Values estimated by a neural network for possibly hypothetical materials (not first-principles results)

When MoGa2MnO8 (space group Cmmm, #65) is calculated with ML-hybrid DFT (HSE06), the electronic permittivity is 6.0.
We ran ML-r2SCAN+rVV10 with HSE06 band edges on P4/nmm TaMoN(001) on I41/amd ScPO4(110) (remark: this method failed a lab check) and found that its electron barrier is 1.4 eV.